Machine-learning estimates for materials that may not exist (not calculations):

Crystal & Space group & Case & Theory & Remark & Result \\
\hline
CaCuSF & P4/nmm & H interstitial (H$_{i}$) & ML-r²SCAN with HSE06 band edges & further charges may be stable & trap level E$_{t}$ − E$_{v}$ (0/+1) 1.25 eV \\
KGaTeS & Cc & - & ML-r²SCAN+rVV10 & - & direction-averaged phonon thermal conductivity of the isotopically pure crystal at 300 K from the Boltzmann transport equation with r2SCAN 0.85 W/m-K \\
Au5N & P6/mmm, no. 191 & - & ML-PBEsol with spin–orbit coupling & - & electron-phonon resistivity at 300 K 20.8 μΩ cm \\
β-Ga$_{2}$O$_{3}$(100) covered by TaV$_{2}$ & - & - & ML-r²SCAN & - & specific interface energy γ$_{i}$ -1.38 J/m2 \\
Sr$_{8}$PdBi$_{5}$ & I$\bar{4}$ & - & ML-r²SCAN & - & modulus of elasticity in shear 15.8 GPa \\
Sr$_{3}$LaTe$_{4}$ & P4/mbm & - & ML-r²SCAN+rVV10 & - & plasma energy 2.46 eV \\
CaZnGa2 & Cmcm & - & ML-r²SCAN & - & modulus of elasticity in shear 37.1 GPa \\
BaMg2N2 & P-3m1 & (01-11) surface & ML-r²SCAN+rVV10 & - & ionization potential (IP) 2.56 eV \\
SrSnO$_{3}$/KTaO$_{3}$ on a (001) KNbO$_{3}$ substrate & - & - & an ML model of a dielectric-dependent hybrid with spin–orbit coupling & this method failed a lab check & valence band lineup (first layer measured from the second layer) -0.45 eV \\
Sr$_{2}$Ca$_{2}$Cu$_{3}$Pd & Pmm2 & - & ML-HSE & - & estimated bandgap 0.00 eV \\
amorphous Sn62Al20W18 oxide & - & - & ML-r²SCAN with HSE06's shift & a learned potential made the glass; this method failed a lab check & estimated Tauc band gap 3.49 eV \\
ZnS(001) covered by HfRu & - & - & ML-r²SCAN with HSE06 band edges & this method failed a lab check & φ$_{Bn}$ 0.90 eV \\
TaS$_{2}$/monolayer MoTe$_{2}$ & - & - & ML-r²SCAN+rVV10 & - & W$_{ad}$ (unrelaxed) 0.36 J/m2 \\
amorphous Al48As29Mg23 oxide & - & - & ML-r²SCAN & a learned potential made the glass & per-atom formation energy -2.74 eV atom⁻¹ \\
In$_{x}$Ga$_{1-x}$P (x = 0.1875)/In$_{x}$Al$_{1-x}$P (x = 0.625) on a (001) Al$_{0.125}$Ga$_{0.875}$P substrate & - & - & ML-HSE06 with spin–orbit coupling & this method failed a lab check & valence band lineup (first layer measured from the second layer) 0.02 eV \\
C2H10Co2F4Rb2O6P2 & C2/c & - & ML-r²SCAN+rVV10 & - & hole effective mass 24.9 m_0 \\
ZnNi$_{2}$P$_{2}$(001) slab & I4/mmm & - & ML-RPBE & - & ΔE_CO* (RPBE) -0.28 eV \\
PdRe$_{2}$O$_{8}$(112) slab & C2/c & from the bulk band edges & ML-r²SCAN+U & - & ionization potential (IP) 7.62 eV \\
Ba$_{4}$Ca$_{6}$In$_{3}$Ga$_{2}$Pt$_{15}$ & P1 & - & ML-r²SCAN & - & formation enthalpy -0.90 eV atom⁻¹ \\
SbTe$_{4}$(100) slab & P4/mcc & - & ML-r²SCAN+rVV10 & - & work function φ 4.70 eV \\
Ir3Ta on amorphous HfSiO4 & - & - & ML-r²SCAN & a learned potential made the glass; this method failed a lab check & effective work function of the metal on the dielectric 4.73 eV \\
LaInRhC3 & P-62m & (10-11) surface & ML-r²SCAN & - & work function φ 3.28 eV \\
Cu$_{2}$NiTi$_{3}$(PaO$_{4}$)$_{6}$ & P1 & - & ML-r²SCAN+U & - & formation enthalpy -3.20 eV atom⁻¹ \\
amorphous Ba32S43Pb16Se9 & - & - & ML-r²SCAN+rVV10 & a learned potential made the glass & density 5.49 g cm⁻³ \\
TaNbFe$_{2}$Sb$_{2}$(110) slab & Pm & from the bulk band edges & ML-HSE & - & ionization potential (IP) 4.49 eV \\
K$_{2}$Ga$_{2}$As$_{2}$S$_{7}$ & P$\bar{3}$m1 & - & ML-r²SCAN & - & formation enthalpy -0.79 eV atom⁻¹ \\
Ra$_{8}$ZrTi$_{7}$O$_{24}$ & I4mm & antisite Ra on the Ti sublattice (RaTi) & ML-r²SCAN with HSE06 band edges & further charges may be stable & trap level E$_{t}$ − E$_{v}$ (0/+1) 0.61 eV \\
YTe & Fm$\bar{3}$m & - & ML-r²SCAN & - & electron-phonon resistivity at 300 K 48 μΩ cm \\
La3Pd4 & R-3 & (01-12) surface & ML-r²SCAN & - & surface energy γ 0.98 J/m2 \\
BL Bi$_{2}$Te$_{2}$S & - & - & ML-r²SCAN+rVV10 & this method failed a lab check & energy per unit area required to separate the layers 0.289 J/m2 \\
stack with a mixed oxide of beryllium (75%) and europium (25%) between amorphous SiO$_{2}$ and amorphous HfO$_{2}$ & - & - & ML-r²SCAN & a learned potential made the glass; this method failed a lab check; the HfO2 is largely crystalline & gate threshold voltage shift -0.065 V \\
C8H14F3PS & Cmcm & - & ML-r²SCAN+rVV10 & - & formation enthalpy -0.42 eV atom⁻¹ \\